Estimated by a model fitted to DFT

Crystal & Symmetry & Case & Functional & Remark & Result \\
\hline
o-HfO$_2$ & Pca2$_1$ & P$_{\mathrm{Hf}}$–Sr$_{\mathrm{Hf}}$ pair & estimated hybrid DFT (HSE06) & - & binding energy (energy released on pairing) for (P$_{\mathrm{Hf}}$–Sr$_{\mathrm{Hf}}$) (q = -1) formed from P$_{\mathrm{Hf}}$ (q = +1) + Sr$_{\mathrm{Hf}}$ (q = -2) 1.1 eV \\
4H-SiC & P63mc & Ba on C's site next to interstitial K & ML-predicted hybrid DFT (HSE06) & shallow levels aren't counted & acceptor level (0/−1) above E$_v$ 1.9 eV \\